# A fitted model's guesses for real and hypothetical materials (not first-principles results)

crystal; symmetry; case; method; remark; result
Cd3ZnS4; P-43m; Li on Cd's site; ML-r2SCAN with HSE06 band edges; further charges may be stable; acceptor level (0/−1) above E_v 0.3 eV
Ba6Ge2NF; #14; -; ML-r2SCAN+rVV10; -; formation energy per atom -1.2 eV per atom
Fm-3m Ir2P(111) on Fm-3m HfO2(111); -; -; ML-r2SCAN+rVV10; this method failed a lab check; work per unit area to separate the interface into two free surfaces 1.1 J/m2
Y6Cr4P2Ru3O28; #194; -; ML-r2SCAN+U; -; formation energy per atom -2.7 eV per atom